Surrogate-model predictions

* Immm V3B4(110) on P4/mmm BaNb4O6(001): ML-r2SCAN+rVV10 work of interfacial separation 2.77 J/m2